1. a-(ZrO<sub>2</sub>)<sub>0.72</sub>(HfO<sub>2</sub>)<sub>0.16</sub>(GeO<sub>2</sub>)<sub>0.12</sub>: ML-r²SCAN (remark: a learned potential made the glass) static dielectric constant 21.0